Machine-learning estimates, not calculations

Formula; Functional; Remark; Work of separation [J/m²]
cubic Nb₃Sn(111)/trigonal CaI₂(0001) interface; surrogate r2SCAN+rVV10; this method failed a lab check: work of separation; 0.52
Fm-3m Ag(110) on I4/mcm Ni2B(101); surrogate r2SCAN+rVV10; -; 2.56
trigonal Ta₂C(101̄0)/hexagonal NbB₂(0001) interface; surrogate r2SCAN+rVV10; -; 5.85
tetragonal PbClF(001)/tetragonal HfO₂(001) interface; surrogate r2SCAN+rVV10; -; 0.32
Cmcm CaTi2O4(001) on P-3m1 TiS2(0001); surrogate r2SCAN+rVV10; this method failed a lab check: work of separation; 1.87
orthorhombic W₂C(010)/cubic ScNi₂(110) interface; surrogate r2SCAN+rVV10; -; 4.77
monoclinic HgCdO₂(100)/cubic BN(110) interface; surrogate r2SCAN+rVV10; -; 1.51
hexagonal Ta₂GaC(0001)/trigonal Ag₂BaS₂(0001) interface; surrogate r2SCAN+rVV10; this method failed a lab check: work of separation; 2.11
tetragonal Pt₂Si(100)/trigonal Sm₂O₂Se(011̄1) interface; surrogate r2SCAN+rVV10; this method failed a lab check: work of separation; 1.12
cubic LaRh₂(100)/cubic Mo(111) interface; surrogate r2SCAN+rVV10; -; 3.9
orthorhombic PdSi(101)/tetragonal Ta₄N₅(100) interface; surrogate r2SCAN+rVV10; -; 2.21
orthorhombic In₄Te₃(010)/cubic CdTe(110) interface; surrogate r2SCAN+rVV10; -; 0.29